Surrogate-model predictions

We ran ML-r2SCAN+rVV10 on a film of trigonal silicon ditelluride (0001) on cubic sodium selenide (111) (remark: this method failed a lab check: work of separation) and found that its ideal work of separation is 0.21 J m⁻².
When a film of hexagonal Y5Ge3(0001) on hexagonal beryllium(0001) is calculated with ML-r2SCAN+rVV10, the ideal work of separation is 2.15 J m⁻².
We ran ML-r2SCAN+rVV10 on P63/m Nb3S4(10-10) on Pnma Ca3SiO(001) (remark: this method failed a lab check: work of separation) and found that its ideal work of separation is 1.44 J m⁻².
When Fm-3m Pd(100) on Fd-3m Ti2C(111) is calculated with ML-r2SCAN+rVV10, the ideal work of separation is 5.66 J m⁻².
We ran ML-r2SCAN+rVV10 on P4/mmm FePt(001) on R-3c Zr3O(10-11) and found that its ideal work of separation is 4.31 J m⁻².
We ran ML-r2SCAN+rVV10 on a film of monoclinic tantalum triselenide (001) on hexagonal rhenium(10-11) and found that its ideal work of separation is 2.71 J m⁻².
When a film of orthorhombic SrCaGe(100) on trigonal MgBe2N2(0001) is calculated with ML-r2SCAN+rVV10, the ideal work of separation is 0.44 J m⁻².
We ran ML-r2SCAN+rVV10 on Fd-3m Ti2C(111) on P63/mmc V2GaC(0001) and found that its ideal work of separation is 6.19 J m⁻².
We ran ML-r2SCAN+rVV10 on a film of rock-salt potassium fluoride (100) on cubic cobalt aluminate (100) and found that its ideal work of separation is 0.83 J m⁻².
We ran ML-r2SCAN+rVV10 on a film of sulvanite-type copper vanadium selenide (100) on cubic rubidium auride (100) and found that its ideal work of separation is 0.99 J m⁻².
We ran ML-r2SCAN+rVV10 on P63/mmc Mg(0001) on Fm-3m Li2Se(111) (remark: this method failed a lab check: work of separation) and found that its ideal work of separation is 0.28 J m⁻².
We ran ML-r2SCAN+rVV10 on a film of tetragonal cobalt distannide (101) on hexagonal Nb5N6(10-10) and found that its ideal work of separation is 2.5 J m⁻².
When a film of fcc palladium(100) on orthorhombic calcium sulfate (010) is calculated with ML-r2SCAN+rVV10 (remark: this method failed a lab check: work of separation), the ideal work of separation is 0.46 J m⁻².
We ran ML-r2SCAN+rVV10 on a film of trigonal Ti6O(0001) on CsCl-type HoHg(111) and found that its ideal work of separation is 3.09 J m⁻².
We ran ML-r2SCAN+rVV10 on a film of hexagonal SrAg5(11-21) on rhombohedral lithium niobate (11-20) (remark: this method failed a lab check: work of separation) and found that its ideal work of separation is 1.07 J m⁻².
We ran ML-r2SCAN+rVV10 on platinum(001) on top of B-terminated aluminium diboride-type scandium diboride (0001) (remark: this method has passed no lab check, and failed one on pairs that react) and found that its ideal work of separation is 5.12 J m⁻².
We ran ML-r2SCAN+rVV10 on a film of orthorhombic thallium iodide (010) on hexagonal molybdenum ditelluride (0001) and found that its ideal work of separation is 0.29 J m⁻².
We ran ML-r2SCAN+rVV10 on Pnma BiF3(101) on P-3m1 Mg3Sb2(10-11) and found that its ideal work of separation is 0.97 J m⁻².
When P6/mmm HfB2(0001) on C2/c Y2MoO6(110) is calculated with ML-r2SCAN+rVV10 (remark: this method failed a lab check: work of separation), the ideal work of separation is 2.9 J m⁻².
We ran ML-r2SCAN+rVV10 on P6/mmm ZrB2(10-11) on Pnma PdGe(011) and found that its ideal work of separation is 2.39 J m⁻².
We ran ML-r2SCAN+rVV10 on a film of B2 YAg(100) on rock-salt neodymium monotelluride (100) and found that its ideal work of separation is 1.4 J m⁻².
We ran ML-r2SCAN+rVV10 on a film of cubic zinc sulfide (111)A on trigonal calcium iodide (0001) and found that its ideal work of separation is 0.18 J m⁻².
When a film of orthorhombic hafnium monosilicide (001) on cubic ZrRu(100) is calculated with ML-r2SCAN+rVV10, the ideal work of separation is 4.63 J m⁻².
We ran ML-r2SCAN+rVV10 on Pnna GeAsSe(001) on Fm-3m ScN(100) and found that its ideal work of separation is 0.46 J m⁻².
When a film of cubic LaRh2(100) on Cu3Au-type PaIr3(100) is calculated with ML-r2SCAN+rVV10, the ideal work of separation is 3.87 J m⁻².
When a film of D03 LaMg3(100) on monoclinic lanthanum disilicate (011) is calculated with ML-r2SCAN+rVV10 (remark: this method failed a lab check: work of separation), the ideal work of separation is 1.31 J m⁻².
When P4mm PbTiO3(100) on Pa-3 RuS2(100) is calculated with ML-r2SCAN+rVV10, the ideal work of separation is 1.06 J m⁻².
We ran ML-r2SCAN+rVV10 on R-3 CaSnO3(0001) on P-3m1 Hf2N2S(0001) and found that its ideal work of separation is 0.5 J m⁻².
When a film of cubic barium sulfide (100) on orthorhombic Si2CN4(100) is calculated with ML-r2SCAN+rVV10, the ideal work of separation is 1.07 J m⁻².
We ran ML-r2SCAN+rVV10 on a film of C40 niobium digermanide (10-11) on hexagonal tungsten disulfide (0001) (remark: this method failed a lab check: work of separation) and found that its ideal work of separation is 0.43 J m⁻².
We ran ML-r2SCAN+rVV10 on a film of hexagonal Zr5Al3C(10-10) on cubic YPt3(110) and found that its ideal work of separation is 4.81 J m⁻².
We ran ML-r2SCAN+rVV10 on a film of orthorhombic AuSn4(110) on tetragonal HgCdTe2(100) [zincblende (110)] (remark: this method failed a lab check: work of separation) and found that its ideal work of separation is 0.5 J m⁻².